Please note that all values here are machine-learned estimates of the indicated method's results, not actual calculations or measurements. Some random noise has been added.

Going by ML-HSE06, the neutral-interstitial binding energy for the dopant-decorated vacancy Mg3V in Si after capturing a single Ag interstitial should be 3.3 eV.
Question: For the defect in Si made by adding the Na interstitial to a vacant site bordered by one Ga in substitutional positions, what is the trap binding energy (last interstitial only, all species neutral, positive if trapped) in ML-HSE06? Answer: 2.38 eV.
If ML-HSE06 is used for the complex formed when an interstitial Cu atom joins the ZnV complex in Si (Fd-3m), the resulting trapping energy (energy released when the neutral cluster binds one more neutral interstitial) is about 3.39 eV.
For germanium containing an interstitial B atom attached to a vacancy whose nearest neighbours include one B, ML-HSE06 gives the trapping energy (energy released when the neutral cluster binds one more neutral interstitial) as 5.55 eV.
For the binding energy (separated minus paired, all defects neutral) for the nearest-neighbour pair of a single Ni interstitial and Bi at a site normally held by Si in SiGe, ordered as zinc blende (the real alloy is random), the ML-HSE06 value is 0.5 eV.
Here the incremental binding energy (separate cluster and interstitial minus the combined complex, all neutral) for interstitial vanadium attached to a monovacancy with three B substituted in its first shell in Si (Fd-3m) is given by ML-HSE06 as 3.8 eV.
Modelling Co on the Ge sublattice immediately neighbouring the C-on-Ge substitution in SiGe, ordered as zinc blende (the real alloy is random) with ML-HSE06, one finds that the defect-pair binding energy (all species neutral, positive for attraction) is 0.3 eV.
The ML-HSE06 prediction for the attachment energy (one extra neutral interstitial joining a neutral cluster, positive if bound) of interstitial Fe attached to the vacancy-dopant cluster BeV in germanium is about 3.4 eV.
The value we adopt for the ML-HSE06 pair dissociation energy (energy needed to split the neutral pair into isolated neutral defects) of one Cd atom in place of a host Si atom immediately neighbouring a single Mo interstitial in silicon is 1.65 eV.
Using ML-HSE06, we find that the pair stabilization energy (energy saved by combining two neutral defects into a neutral complex) for silicon with Ag at an interstitial site sitting right next to interstitial Zn is 0.68 eV.
